Surrogate-model predictions for known or invented materials (not calculations):

amorphous SiO2/HfO2 with an oxide layer of 75% Nb and 25% In by ML-r2SCAN meta-GGA (remark: a learned potential made the glass; this method failed a lab check; the HfO2 is largely crystalline) → threshold voltage shift -0.177 V
SiO2/HfO2 (amorphous, oxide dipole layer with Rb/Tb = 50/50) by ML-r2SCAN meta-GGA (remark: a learned potential made the glass; this method failed a lab check; the HfO2 is largely crystalline) → threshold voltage shift -1.210 V